Estimated by a model fitted to DFT

hexagonal Tm(0001)/orthorhombic Ti<sub>6</sub>Ge<sub>5</sub>(011) stack; ML-estimated r²SCAN+rVV10; work of separation: 2.83 J/m²
cubic Cu(111)/orthorhombic SrCO<sub>3</sub>(100) stack; ML-estimated r²SCAN+rVV10 (remark: this method failed a lab check: work of separation); work of separation: 0.68 J/m²
cubic LaNi<sub>2</sub>(100)/cubic Al(111) stack; ML-estimated r²SCAN+rVV10; work of separation: 2.89 J/m²
P63mc Ru7B3(0001) on R-3m Bi2Te2S(0001); ML-estimated r²SCAN+rVV10 (remark: this method failed a lab check: work of separation); work of separation: 2.02 J/m²
cubic ThSe(100)/trigonal CaMg<sub>2</sub>N<sub>2</sub>(0001) stack; ML-estimated r²SCAN+rVV10 (remark: this method failed a lab check: work of separation); work of separation: 1.04 J/m²
hexagonal Be(0001)/cubic Cu(100) stack; ML-estimated r²SCAN+rVV10; work of separation: 3.44 J/m²
P-6m2 LiPd(10-11) on P4/nmm HfSiS(001); ML-estimated r²SCAN+rVV10; work of separation: 1.3 J/m²
cubic SrHg(100)/orthorhombic Y<sub>3</sub>Ge<sub>5</sub>(001) stack; ML-estimated r²SCAN+rVV10; work of separation: 1.61 J/m²
Fddd TiGe2(010) on P63/mmc Re(10-10); ML-estimated r²SCAN+rVV10; work of separation: 3.7 J/m²
cubic Mo(110)/orthorhombic TaIrTe<sub>4</sub>(001) stack; ML-estimated r²SCAN+rVV10; work of separation: 1.62 J/m²
cubic Mo<sub>3</sub>Al<sub>2</sub>C(100)/cubic RbBr(100) stack; ML-estimated r²SCAN+rVV10 (remark: this method failed a lab check: work of separation); work of separation: 0.75 J/m²
tetragonal AlInP<sub>2</sub>(100) [zincblende (110)]/orthorhombic LaFeO<sub>3</sub>(100) stack; ML-estimated r²SCAN+rVV10; work of separation: 2.04 J/m²
cubic Cs(100)/cubic YH<sub>2</sub>(111) stack; ML-estimated r²SCAN+rVV10; work of separation: 0.31 J/m²
cubic Cu(100)/trigonal MgI<sub>2</sub>(0001) stack; ML-estimated r²SCAN+rVV10 (remark: this method failed a lab check: work of separation); work of separation: 0.35 J/m²
P6/mmm ScB2(10-11) on Fd-3m ScNi2(100); ML-estimated r²SCAN+rVV10; work of separation: 3.47 J/m²
R-3c Ti2O3(0001) on P63/mmc Li3As(10-10); ML-estimated r²SCAN+rVV10 (remark: this method failed a lab check: work of separation); work of separation: 1.41 J/m²